Estimated by a model fitted to DFT

surrogate HSE06 predicts that an oxygen interstitial complexed with nickel at the lanthanum position in hexagonal lanthanum(III) oxide has a complex binding energy for Ni_La^-2 + O_i^-2 → (Ni_La-O_i)^-4 (energy cost of separating the pair) of 0.17 eV.
ML-HSE06 predicts that a silicon interstitial complexed with palladium at the carbon position in 3C-carborundum [F-43m] has a complex binding energy for Pd_C^-1 + Si_i^+2 → (Pd_C-Si_i)^+1 (energy cost of separating the pair) of 2.42 eV.
estimated HSE06 predicts that hydrogen in an interstitial position complexed with lanthanum at the yttrium position in cubic yttrium(III) oxide has a complex binding energy for La_Y^0 + H_i^-1 → (La_Y-H_i)^-1 (energy cost of separating the pair) of 0.08 eV.
estimated HSE06 gives sodium in an interstitial position complexed with hydrogen in an interstitial position in monoclinic hafnium dioxide a complex binding energy for Fermi level at the host's own trapped hole's level (energy cost of separating the pair) of -0.09 eV.
ML-predicted HSE06 gives nitrogen at the oxygen position complexed with cadmium at the gallium position in beta-gallia a complex binding energy for Cd_Ga^0 + N_O^+4 → (Cd_Ga-N_O)^+4 (energy cost of separating the pair) of 1.29 eV.
surrogate HSE06 predicts that a zinc substitutional complexed with a sodium substitutional in germanium-I has a complex binding energy for Fermi level in the middle of the gap (energy cost of separating the pair) of 0.61 eV.
ML-estimated HSE06 gives a vacancy of O next to interstitial Mn in cubic Sc2O3 [Ia-3] a complex binding energy for neutral pair from neutral constituents (energy cost of separating the pair) of 0.99 eV.
surrogate HSE06 gives interstitial C next to interstitial Li in diamond cubic Si [Fd-3m] a complex binding energy for C_i^-1 + Li_i^+1 → (C_i-Li_i)^0 (energy cost of separating the pair) of 1.21 eV.
estimated HSE06 gives zinc at the strontium position complexed with indium at the strontium position in tetragonal strontium titanium oxide a complex binding energy for In_Sr^+1 + Zn_Sr^+1 + h⁺ → (In_Sr-Zn_Sr)^+3 (energy cost of separating the pair) of 0.1 eV.
ML-HSE06 predicts that the aluminum vacancy complexed with silver at the aluminum position in α-aluminium oxide [R-3c] has a complex binding energy for Fermi level at the conduction band minimum (energy cost of separating the pair) of -1.59 eV.
ML-predicted HSE06 gives Ge on In's site next to interstitial F in InGaZnO4 [P2/m] (an ordered alloy) a complex binding energy for Ge_In^+1 + F_i^-1 → (Ge_In-F_i)^0 (energy cost of separating the pair) of 0.38 eV.
ML-estimated HSE06 gives carbon in an interstitial position complexed with nitrogen at the oxygen position in alpha-quartz silicon dioxide [P3221] a complex binding energy for N_O^0 + C_i^+1 → (N_O-C_i)^+1 (energy cost of separating the pair) of 3.98 eV.